A fitted model's guesses for known or invented materials (not calculations).

We ran ML-r2SCAN on TiGa3 on N-terminated diamond(110) and found that its specific interfacial energy is 4.87 J/m2.